1. CsH(100) [Fm-3m] on top of SiO2(01-11) [P3221]: ML-r2SCAN+rVV10 with HSE06 band edges valence-band offset (CsH minus SiO2) 4.97 eV
2. BaZrO3(100) [Pm-3m] on top of CsAu(110) [Pm-3m]: ML-r2SCAN+rVV10 with HSE06 band edges valence-band offset (BaZrO3 minus CsAu) -2.43 eV
3. TiO2(101) [P42/mnm] on top of PbTe(111) [Fm-3m]: ML-r2SCAN+rVV10 with HSE06 band edges valence-band offset (TiO2 minus PbTe) -2.98 eV
4. Sb2TeSe2(0001) [R3m] on top of Dy2O3(110) [Ia-3]: ML-r2SCAN+rVV10 with HSE06 band edges (remark: 4f levels left out) valence-band offset (Sb2TeSe2 minus Dy2O3) 1.33 eV